Estimates, from a fitted model

Columns: ML-estimated elastic constant C11 [GPa]; ML-estimated heat of formation [eV/atom]; ML-estimated thermal conductivity [W/(m K)]
TbCrTeS$_6$ | 86 -0.93 1.34
ZrNb12 | 228 -0.03 23.8
Cs3As6IrO12 (Fm-3m) | 50 -1.51 1.36
BeO$_{0.8}$S$_{0.2}$ | 311 -2.68 30.8
As0.03Sb0.97 | 92 -0.04 14.3
K$_2$SBr$_6$ | 22.7 -0.91 0.71
HgSb | 69 0.01 3.48
LiMnNi | 104 -0.09 22.9